| Formula | Space group | System | Method | Remark | Result |
|---|---|---|---|---|---|
| Ag3Bi2O | Pbam | - | ML-r2SCAN+rVV10 | - | elastic shear modulus 15 GPa |
| CrN (100)/MoSe2 (0001) | - | - | ML-r2SCAN+rVV10 with HSE06 band edges | - | valence band step from the substrate to the film 0.2 eV |
| (121) ThTcCo surface | Imma | - | ML-DFT-r2SCAN | - | H2O adsorption energy (r2SCAN) -0.9 eV |
| RaPdSi | P2_13 | - | ML-DFT-r2SCAN | - | E_form -0.7 eV/atom |
| (112) ordered Hf0.25Zr0.75O2 surface | P-1 | from the bulk band edges | ML-DFT-r2SCAN | - | ionization potential (IP) 7.1 eV |
| Bi2O3 (010)/SnO2 (100) | - | - | ML-r2SCAN+rVV10 with HSE06 band edges | - | valence band step from the substrate to the film 1.8 eV |
| Ag8SCl6 | R-3 | - | ML-DFT-r2SCAN | - | me* 0.3 m_e |
| palladium | Fm-3m | Zr as a dilute alloying solute | ML-DFT-r2SCAN | - | enthalpy of solution from the pure element -3.7 eV |
| interface of NaSb0.75Ta0.25O3 with Ba0.5Sr0.5Ti0.25Ge0.75O3, strained to PrScO3 (001) | - | - | an ML model of a dielectric-dependent hybrid + spin-orbit coupling | this method failed a lab check | valence band step from the second layer to the first layer -0.7 eV |
| film of RuB2 (110) on trigonal La2O3 (0001) | - | - | ML-r2SCAN+rVV10 | this method failed a lab check | interface separation energy 1.5 J/m² |
| NiZrN2 | I4_1/amd | - | ML-DFT-r2SCAN | - | effective hole mass 0.7 m_e |
| VNiRuGa | I-4m2 | - | ML-DFT-r2SCAN | - | bulk elastic modulus 226 GPa |